Estimated by a model fitted to DFT

A Li–As defect pair (Li_Al–As_N) in wurtzite AlN (P6_3mc) was studied in estimated HSE06 hybrid DFT, where its binding energy (As_N^{+1} + Li_Al^{-1} → (As_N-Li_Al)^{0}, energy released on pairing) equals 2.79 eV.
Be on Hf's site next to P on Hf's site in monoclinic HfO2 (P21/c) was studied in surrogate HSE06 hybrid DFT, where its binding energy (Be_Hf^{+1} + P_Hf^{+1} → (Be_Hf-P_Hf)^{+2}, energy released on pairing) equals 0.93 eV.